Machine-learning estimates, not calculations

{"compound": "cubic BAs", "space_group": "F-43m", "system": "Ge on B's site next to Se on As's site", "method": "ML-estimated HSE06", "remark": "shallow levels aren't counted", "(2+/0) thermodynamic transition level above the valence band edge [eV]": 1.03}
{"compound": "theta-Al2O3", "space_group": "C2/m", "system": "N on O's site next to interstitial C", "method": "surrogate HSE06", "binding energy E_b for (N_O–C_i)²⁺ formed from N_O⁰ + C_i²⁺ (isolated defects minus complex) [eV]": 2.32}
{"compound": "InGaZnO4 (IGZO)", "space_group": "P2/m, No. 10", "system": "nearest-neighbor La_Ga–F_i pair, ordered alloy phase", "method": "ML-estimated HSE06", "binding energy E_b for (La_Ga–F_i)⁻ formed from La_Ga⁰ + F_i⁻ (isolated defects minus complex) [eV]": 0.69}
{"compound": "h-BN", "space_group": "P63/mmc", "system": "Mg on B's site next to Re on B's site", "method": "ML-predicted HSE06", "binding energy E_b for (Mg_B–Re_B)²⁻ formed from Mg_B⁻ + Re_B⁻ (isolated defects minus complex) [eV]": 0.08}
{"compound": "bixbyite indium(III) oxide", "system": "Mo interstitial migration, charge state +3", "method": "ML-estimated r2SCAN", "migration barrier [eV]": 1.7}
{"compound": "monoclinic HfO2", "space_group": "P21/c", "system": "Ba on Hf's site next to interstitial N", "method": "estimated HSE06", "binding energy E_b for (Ba_Hf–N_i)⁵⁻ formed from Ba_Hf²⁻ + N_i³⁻ (isolated defects minus complex) [eV]": -0.73}
{"compound": "beta-gallium(III) oxide", "space_group": "C2/m, No. 12", "system": "nearest-neighbor Zr_Ga–Mn_i pair", "method": "ML-estimated HSE06", "binding energy E_b for (Zr_Ga–Mn_i)²⁺ formed from Zr_Ga⁺ + Mn_i⁺ (isolated defects minus complex) [eV]": -0.39}
{"compound": "InP (indium phosphide)", "system": "nearest-neighbor As_P–C_P pair", "method": "ML-predicted HSE06", "binding energy E_b for E_F at the VBM (isolated defects minus complex) [eV]": 0.07}
{"compound": "2H-MoS2", "space_group": "P63/mmc", "system": "P on Mo's site next to Sc on Mo's site", "method": "estimated HSE06", "binding energy E_b for (P_Mo–Sc_Mo)²⁻ formed from P_Mo⁻ + Sc_Mo⁻ (isolated defects minus complex) [eV]": 0.14}
{"compound": "monoclinic zirconium dioxide", "system": "nearest-neighbor In_Zr–Cu_i pair", "method": "ML-HSE06", "remark": "shallow levels aren't counted", "(+/0) thermodynamic transition level below the conduction band edge [eV]": 2.54}
{"compound": "4H-silicon carbide", "system": "nearest-neighbor Re_C–Co_i pair", "method": "estimated HSE06", "binding energy E_b for (Re_C–Co_i)⁴⁺ formed from Re_C³⁺ + Co_i⁺ (isolated defects minus complex) [eV]": -0.97}
{"compound": "diamond-cubic Ge", "space_group": "Fd-3m", "system": "interstitial F next to interstitial Li", "method": "estimated HSE06", "binding energy E_b for (F_i–Li_i)⁰ formed from F_i⁻ + Li_i⁺ (isolated defects minus complex) [eV]": 0.55}
{"compound": "rutile titanium dioxide", "space_group": "P4_2/mnm, No. 136", "system": "nearest-neighbor Cl_O–Mg_Ti pair", "method": "ML-predicted HSE06", "binding energy E_b for (Cl_O–Mg_Ti)⁻ formed from Cl_O⁺ + Mg_Ti²⁻ (isolated defects minus complex) [eV]": 0.32}
{"compound": "HfZrO4 (HZO)", "space_group": "Pc, No. 7", "system": "nearest-neighbor I_O–P_Zr pair, ordered alloy phase", "method": "ML-predicted HSE06", "binding energy E_b for E_F at midgap (isolated defects minus complex) [eV]": 1.31}
{"compound": "2H-WS2", "space_group": "P63/mmc", "system": "Ti on W's site next to a vacancy of W", "method": "surrogate HSE06", "binding energy E_b for E_F at the VBM (isolated defects minus complex) [eV]": 0.81}
{"compound": "zinc-blende ZnSe", "space_group": "F-43m", "system": "Li on Zn's site next to Ti on Zn's site", "method": "surrogate HSE06", "binding energy E_b for (Li_Zn–Ti_Zn)⁻ formed from Li_Zn⁻ + Ti_Zn⁰ (isolated defects minus complex) [eV]": 0.03}
{"compound": "rutile SnO2", "space_group": "P42/mnm", "system": "interstitial C next to interstitial Cr", "method": "estimated HSE06", "remark": "shallow levels aren't counted", "(+/0) thermodynamic transition level above the valence band edge [eV]": 2.62}
{"compound": "cuprite copper(I) oxide", "system": "Zr interstitial migration, charge state +4", "method": "ML-r2SCAN", "migration barrier [eV]": 1.08}
{"compound": "cubic yttria", "system": "nearest-neighbor Nb_Y–Sr_Y pair", "method": "ML-HSE06", "binding energy E_b for (Nb_Y–Sr_Y)⁺ formed from Nb_Y²⁺ + Sr_Y⁻ (isolated defects minus complex) [eV]": 0.72}
{"compound": "wurtzite AlN", "space_group": "P63mc", "system": "Be on Al's site next to La on Al's site", "method": "ML-estimated HSE06", "binding energy E_b for (Be_Al–La_Al)⁰ formed from Be_Al⁰ + La_Al⁰ (isolated defects minus complex) [eV]": 0.74}
{"compound": "GaN (gallium nitride)", "system": "nearest-neighbor Cu_i–Ga_i pair", "method": "ML-estimated HSE06", "binding energy E_b for E_F at the VBM (isolated defects minus complex) [eV]": -1.5}
{"compound": "diamond (carbon)", "system": "nearest-neighbor Bi_C–C_i pair", "method": "ML-predicted HSE06", "remark": "shallow levels aren't counted", "(2+/+) thermodynamic transition level above the valence band edge [eV]": 0.12}
{"compound": "HfSiO4", "space_group": "I41/amd", "system": "La on Hf's site next to Nb on Hf's site", "method": "ML-predicted HSE06", "binding energy E_b for (La_Hf–Nb_Hf)⁰ formed from La_Hf⁻ + Nb_Hf⁺ (isolated defects minus complex) [eV]": 0.41}
{"compound": "zinc-blende ZnS", "system": "nearest-neighbor In_Zn–Ti_Zn pair", "method": "ML-HSE06", "binding energy E_b for (In_Zn–Ti_Zn)⁺ formed from In_Zn⁺ + Ti_Zn⁰ (isolated defects minus complex) [eV]": 0.17}
{"compound": "α-quartz silica", "space_group": "P3_221, No. 154", "system": "nearest-neighbor Cu_Si–Na_i pair", "method": "ML-estimated HSE06", "binding energy E_b for neutral pair from neutral constituents (isolated defects minus complex) [eV]": 7.53}
{"compound": "GaP (gallium phosphide)", "system": "Pt interstitial migration, charge state 0", "method": "estimated HSE06", "migration barrier [eV]": 0.69}
{"compound": "CdTe (cadmium telluride)", "system": "nearest-neighbor Ga_Te–Sn_Cd pair", "method": "ML-estimated HSE06", "remark": "shallow levels aren't counted", "(+/-) thermodynamic transition level below the conduction band edge [eV]": 0.31}
{"compound": "diamond cubic Si", "space_group": "Fd-3m", "system": "Ga on Si's site next to Ti on Si's site", "method": "estimated HSE06", "remark": "shallow levels aren't counted", "(0/-) thermodynamic transition level above the valence band edge [eV]": 0.32}
{"compound": "quartz-type germania", "system": "nearest-neighbor Al_Ge–Cl_O pair", "method": "estimated HSE06", "remark": "shallow levels aren't counted", "(+/0) thermodynamic transition level above the valence band edge [eV]": 0.64}
{"compound": "ZnO (zinc oxide)", "system": "nearest-neighbor Nb_Zn–C_i pair", "method": "ML-estimated HSE06", "binding energy E_b for (Nb_Zn–C_i)³⁺ formed from Nb_Zn²⁺ + C_i⁺ (isolated defects minus complex) [eV]": 0.03}
{"compound": "alpha-beryllium oxide", "system": "nearest-neighbor As_O–Ni_i pair", "method": "surrogate HSE06", "remark": "shallow levels aren't counted", "(2+/+) thermodynamic transition level below the conduction band edge [eV]": 7.61}
{"compound": "GaAs (gallium arsenide)", "system": "nearest-neighbor Ge_Ga–Ge_Ga pair", "method": "surrogate HSE06", "binding energy E_b for neutral pair from neutral constituents (isolated defects minus complex) [eV]": -0.29}